Approximate values from a learned model:

an ML model of the study of a defect (r²SCAN, against HSE06's band edges) run on carborundum (SiC) (P6_3mc, No. 186), Te substituting for Si (remark: further charges may be stable) finished: defect formation energy for a midgap Fermi level, minimized over the allowed atomic chemical potentials = 5.64 eV
ML-r2SCAN run on Mg2NF (I41/amd) finished: εs = 11.5
ML-r2SCAN run on Ca1 Cl8 Mo2 Np1 (Cmmm, No. 65) finished: predicted band gap Eg = 1.21 eV
ML-r²SCAN+rVV10 run on Sn1 Tb5 Te5 (Cm, No. 8), neutral Tb vacancy, Tb-rich regime finished: formation energy E_f = 2.52 eV
ML-r2SCAN run on (1 1 2) Mg1 P2 Sn1 surface (P-4m2, No. 115) finished: VBM depth below vacuum = 5.56 eV
ML-r2SCAN run on (1 1 -2) Hf1 O6 Si2 surface (C2/c, No. 15) finished: E_surf = 1.24 J m⁻²
ML-r2SCAN run on NiP/AlGaAs2(001) interface finished: specific interface energy γi = 1.17 J m⁻²
ML-r2SCAN run on Ca solute in Cu at 700 K finished: ΔG_seg at grain boundaries = -1.35 eV